Estimated by a model fitted to DFT

## ScGe2(021) grown on ZrMo2(110)
ML-predicted r2SCAN+rVV10 results
work of separation: 3.75 J/m²

## CdF2(110) grown on NaCl(100)
ML-predicted r2SCAN+rVV10 results
work of separation: 0.42 J/m²

## Cu2GeTe3(010) grown on Hf3Al3C5(0001)
ML-predicted r2SCAN+rVV10 results
work of separation: 1.63 J/m²

## CuAl2(110) grown on SrO2(001)
ML-predicted r2SCAN+rVV10 results
remark: this method failed a lab check: work of separation
work of separation: 5.42 J/m²